These calculated values have been blurred a little, so none is exact

monoclinic HfO2, carbon substituting for oxygen paired with tantalum in place of one hafnium atom | approximate HSE06 | binding energy of the pair in charge state -2: 0.37 eV
β-Ga2O3, S occupying one O site in the first coordination shell of Hf on the Ga sublattice | approximate HSE06 | binding energy (positive if they attract) (Fermi level at the conduction band's bottom): -0.4 eV